About these data: all values are estimated by a machine-learned model of the named method and are neither calculated nor measured. Some random noise has been added.

With exchange and correlation described by ML-estimated HSE06, the neutral-pair binding energy for Cl on the As sublattice and the N_i defect in adjacent positions in the zinc-blende BAs lattice is about 2.2 eV.
At the ML-estimated HSE06 level, the association energy (energy released on pairing, with all species neutral) for the first-neighbour pair formed by an interstitial Zn atom and the Li interstitial in anatase TiO2 is 0.7 eV.
Turning to the Ge-on-Zn substitution adjacent to a single Au atom replacing Zn in crystalline InGaZnO4, with Ga and Zn ordered in rows (remark: all defects neutral), the ML-estimated HSE06 pairwise binding energy amounts to 2.1 eV.
If you need the work of adhesion (energy per area to part the interface into relaxed surfaces, leaving the impurity where the energy is lower) for Tl(0001) on Ti-ended Ti2AlC(0001) (211 MAX structure) with C at a coverage of 0.57 ML where the two meet (remark: not checked against measurements), ML-estimated r2SCAN gives about 1.5 J/m².
Within ML-estimated r2SCAN, the dopant segregation energy (positive if the dopant prefers the semiconductor interior to every interface site) for a single Se atom replacing Ge located at the Ge(111)/NiSi2 boundary (remark: an idealized interface) comes to -1.5 eV.
Entry for Co at an interstitial site paired with a vacancy on the As sublattice at nearest-neighbour distance in zinc-blende AlAs (remark: all defects neutral): ML-estimated HSE06 pair binding energy = about 2.7 eV.
Based on ML-estimated r2SCAN+rVV10, the relaxed separation energy per unit area for the Fe(110)-on-Pd-ended delafossite-type PdCoO2(0001) interface carrying a sheet density of 1.2e15 F atoms per cm² (remark: this method has passed no lab check, and failed one on pairs that react) is estimated at 1.77 J/m2.
The table lists the ML-estimated r2SCAN+rVV10 film-substrate work of separation (including relaxation, with the impurity remaining on the surface where it is more stable) for Pb(111) in contact with Zr-ended Zr2SnC(0001) (211 MAX structure) across an interface containing a sheet density of 1.0e15 Cl atoms per cm² (remark: this method has passed no lab check, and failed one on pairs that react) as 0.38 J/m2.
The ML-estimated r2SCAN+rVV10 value of the separation energy per unit area (after relaxation, impurity kept on the side that minimizes the energy) for the La(111)-on-rock salt-type HfC(001) interface carrying 1.71 ML of Ti (remark: this method has passed no lab check, and failed one on pairs that react) is about 2.7 J/m2.
For reference, the ML-estimated HSE06 trapping energy (energy released when the neutral cluster binds one more neutral interstitial) for a vacancy decorated with two Sb on adjacent substitutional sites in silicon after capturing a single vanadium interstitial is 2.19 eV.
ML-estimated HSE06 | the first-neighbour pair formed by N on the O sublattice and the Ru_i defect in SnO (P4/nmm) (remark: all defects neutral) | defect-pair binding energy | 1.20 eV
The ML-estimated r2SCAN data give the interface segregation energy for the Ga-on-Si substitution at the interface of Si(001) with an overlayer of ZrMo2 (relaxed from COD 1522745) (remark: an idealized interface) as -1.0 eV.
We consider the nearest-neighbour configuration of substitutional F on the Ge site and the Mg_Ge substitutional defect in SiGe, ordered as zinc blende (the real alloy is random), for which the ML-estimated HSE06 neutral binding energy (referenced to the two isolated neutral defects, positive if pairing is favoured) is 2.0 eV.
[ML-estimated r2SCAN] The dopant segregation energy (best interface site relative to the semiconductor interior, negative if the interface is preferred) for the H interstitial at the junction of amorphous Sc0.9Hf0.1O1.55 and Si(001) (remark: an idealized interface; a learned potential made the glass) is about -1.0 eV.
